Calculated results with some random noise added

compound  symmetry  case  method  remark  result
4H-SiC  -  F in place of one C atom paired with a C vacancy  approximate HSE06  at or just beyond a band edge in HSE06  +4/+3 level, VBM-referenced 0.33 eV
HfZrO4  Pc  vacant Hf site, an ordered alloy  approximate HSE06  the host may rearrange around v_Hf(-1); v_Hf can rearrange into a lower defect  (-1/-2) level measured from the valence band maximum 1.84 eV
β-Si3N4  P63/m  Mg on Si's site next to Mg on Si's site  approximate HSE06  the host may rearrange around Mg_Si–Mg_Si(0); the host may rearrange around Mg_Si–Mg_Si(-1)  thermodynamic 0/-1 level above the valence band 1.46 eV
alpha-Al2O3  R-3c  complex of lanthanum in place of one aluminum atom and substitutional silicon on the aluminum sublattice  approximate HSE06  -  position of the +1/-1 level above the VBM 6.55 eV
low quartz (SiO2)  -  nearest-neighbor pair of a V_Si vacancy and P at a Si site  approximate HSE06  P_Si–v_Si(-1) has rearranged away from the named sites; the host may rearrange around P_Si–v_Si(-1); P_Si–v_Si(-3) may not be converged  position of the -1/-3 level above the VBM 5.27 eV
wurtzite GaN  -  Sc_Ga-N_i pair  approximate HSE06  -  ε(+2/+1) above the valence band maximum 0.57 eV
monoclinic HfO2  -  complex of Mg at a Hf site and Ti replacing a Hf atom  approximate HSE06  Mg_Hf–Ti_Hf(-4) may not be converged  transition level above valence band (-3/-4) 5.57 eV
wurtzite AlN  -  V_N vacancy paired with interstitial H  approximate HSE06  the atom fills the vacancy  +2/0 level, VBM-referenced 2.6 eV
diamond cubic Si  Fd-3m  Ga on Si's site next to Pt on Si's site  approximate HSE06  -  ε(+1/0) − E_V 0.86 eV
InGaZnO4  P2/m  substitutional N on the O site with N at a site normally held by O as its nearest neighbour, an ordered alloy  approximate HSE06  -  E(-1/-2) − E_VBM 2.56 eV
cubic Y2O3  Ia-3  Ca on Y's site  approximate HSE06  -  ε(0/-1) referenced to the valence band edge 0.98 eV
rutile GeO2  -  substitutional Ga on the Ge site in the first coordination shell of Si substituting for Ge  approximate HSE06  -  0/-1 level, VBM-referenced 0.55 eV